These calculated values have been blurred a little, so none is exact.

For interstitial O diffusion in zinc-blende gallium(III) antimonide (neutral), approximate HSE06 hybrid DFT gives the energy barrier for three-dimensional migration as about 1.48 eV.
Density functional theory with approximate r2SCAN meta-GGA puts the energy required to form a vacancy for vacancy-mediated Pt diffusion on the Ti sublattice in hcp titanium at 2.7 eV.
The entry for the (In_Hf + Mg_Hf) complex in monoclinic hafnium(IV) oxide (P21/c, No. 14) records the approximate HSE06 hybrid DFT charge-state transition level (3-/-) under the CBM as 4.02 eV.
Approximate r2SCAN (Ansatz, relaxing) puts the segregation energy normalised per defect for a Σ3 twist (110) grain boundary in Cu with S in hole 1 at -0.83 eV.
In the case of interstitial Cr diffusion in anatase titanium(IV) oxide (+3 charge state, unpaired electrons: 3), the energy barrier for three-dimensional migration from approximate r2SCAN meta-GGA is 0.66 eV.
In the approximate r2SCAN+rVV10 with HSE06 band edges description of the 2D heterostructure Bi2Te2S/PdS2, the conduction band offset of Bi2Te2S with respect to PdS2 is about -1.09 eV.
For a system consisting of S on N's site next to Sc on Ga's site in wurtzite GaN (P63mc), the approximate HSE06 hybrid DFT association energy for neutral pair from neutral constituents (positive means attraction) is about 0.9 eV.
In the approximate r2SCAN meta-GGA description of Ti migration by the vacancy mechanism in Ta (Im-3m, bcc, on Ta's site, paired with a vacancy of Ta), the diffusion activation energy Q is 3.6 eV.
Approximate r2SCAN meta-GGA migration energy (E_m) parallel to [0 1 0] for interstitial Pt diffusion in orthorhombic yttrium(III) fluoride (+2 charge state): about 1.6 eV.
In the approximate r2SCAN meta-GGA description of Sn replacing Ge or Si at the interface between Ge and the Si(111) substrate (0.65×10¹⁴ cm⁻²), the E_seg (from bulk Si) is -0.07 eV.
The approximate r2SCAN meta-GGA prediction for the grain boundary segregation free energy of C dissolved in Pd at 900 K is about -0.07 eV.
Entry for SrSi deposited on Si(110), with interfacial Se (remark: this method failed its lab check): approximate r2SCAN with HSE06 band edges electron Schottky barrier = 0.2 eV.
Modelling F on O's site next to Ga on Zr's site in monoclinic ZrO2 (P21/c) with approximate HSE06 hybrid DFT, one finds that the association energy for neutral pair from neutral constituents (positive means attraction) is 4.90 eV.
With the approximate r2SCAN meta-GGA functional, the solute-vacancy binding energy (positive = attractive) for vacancy-mediated Ge diffusion on the Rh sublattice in fcc elemental rhodium works out to 0.2 eV.
Approximate r2SCAN meta-GGA | a film of crystalline AgTi on HfSiO4, interfacial oxygen 7 nm⁻² (remark: a learned potential made the glass) | unrelaxed interfacial separation energy per unit area | about 2.55 J/m^2
The approximate r2SCAN (VASP, relaxed) data give the electron barrier height shift for the Sn-for-Si substitution in layer 2 of a-Ti0.50(Si,Ge)0.50/Si0.5Ge0.5 interface sample 13 (site 1, NN: 1 Ge + 3 Si) as about 0.10 eV.
